Rough figures, taken from calculations and perturbed at random

| compound | case | theory | (+1/0) defect level above the top of the valence band [eV] |
|---|---|---|---|
| alpha-quartz silica | Sn-S pair (Sn_{Si}–S_{O}) | approximate HSE06 | 1.51 |